Predictions of a model fitted to DFT for materials that may not exist (not simulated directly):

With ML-r2SCAN, we obtain for Ba at infinite dilution in β-W a heat of solution from its element of 7.35 eV.